## intermetallic Ir3Sn2Al [#189], (10-11) facet
ML-r²SCAN results
surface energy per unit area: 1.66 J m-2

## Ca3F40PbSi8 [#8], (111) facet
ML-r²SCAN results
surface energy per unit area: 0.28 J m-2

## Mg8FeTl7F40 (magnesium iron thallium fluoride) [#5], (010) facet
ML-r²SCAN results
surface energy per unit area: 0.58 J m-2

## B3Mn2Pd6Ru3Y [#160], (10-17) facet
ML-r²SCAN results
surface energy per unit area: 1.87 J m-2

## Zn2Mg6B (zinc magnesium boride) [#225], (100) facet
ML-r²SCAN results
surface energy per unit area: 0.82 J m-2

## TiCuAs2 (titanium copper arsenide) [#129], (101) facet
ML-r2SCAN+rVV10 results
surface energy per unit area: 1.16 J m-2

## Ni17Ir2N4 [I4/mmm], (110) surface
ML-r²SCAN results
surface energy per unit area: 2.01 J m-2

## Lu17Al6OsO36 (lutetium aluminum osmium oxide) [#1], (001) facet
ML-r²SCAN results
surface energy per unit area: 1.54 J m-2